Estimates, from a fitted model

For each compound: ML-estimated refractive index; ML-estimated thermal conductivity [W/m·K]; ML-estimated band-gap energy [eV]; ML-estimated formation energy [eV/atom]
NH4PdCl3 is 1.87 2.05 2.15 -0.64
Er2TeS2 is 2.70 2.40 2.24 -2.07
NaCaBr3H4O2 is 1.66 0.97 5.83 -1.55
K4Mg8MnC4O20 is 1.62 2.95 3.24 -2.40
Cs2Co2Mo3O12 is 1.84 1.90 2.47 -1.95
CeAgS4 is 2.90 1.26 1.58 -1.13
CdK3Br5 is 1.65 0.73 4.56 -1.75
WZr2I2O12 is 2.06 1.45 3.68 -2.03
Tm3BrO4 is 1.94 4.33 5.58 -3.72
Cu2O4Pb is 2.86 2.83 1.17 -0.84
Gd2Ca3Ge3O12 is 1.83 3.31 4.97 -2.97
Ti2NaAs3O12 is 1.91 3.02 3.13 -2.14
Mn2SiTe3O10 is 1.97 1.47 3.53 -1.76
Ta9Ca12O20F29 is 1.68 2.10 5.41 -3.67
HGdMo2O8 is 2.00 2.46 3.91 -2.34
Ba5P3F is 2.92 0.78 1.21 -1.65
AlNaS2 is 1.98 3.18 4.34 -1.47
P4/mbm RuPb2O3F2 is 2.39 1.52 1.82 -1.60
CuCr0.96Ni0.04O2 is 2.48 4.82 3.12 -1.72
CaN2O8Si2 is 1.58 2.46 4.37 -1.98
FeNdSrO4 is 2.22 3.62 2.25 -2.92
BaY2Te3.92S0.08 is 2.93 1.07 1.51 -1.78
iridium(III) iodide is 2.96 2.01 1.47 -0.22
SrH2O2 is 1.58 8.1 6.17 -2.01
NaHgF3H4O2 is 1.51 0.98 4.49 -1.49
ZnMg2P2 is 3.08 3.44 1.87 -0.69
Nd3Al5O12 is 1.88 8.3 5.88 -3.62
Cr3Ca2K2O12 is 1.82 2.22 2.39 -2.28
Cs2N is 2.28 0.87 0.77 -0.22
Rb2Ni2(MoO4)3 is 1.82 2.35 2.65 -1.94
AlLaI6 is 2.15 0.59 3.28 -1.27
Na6Mn3Zn5B4O20 is 1.83 2.37 2.08 -2.13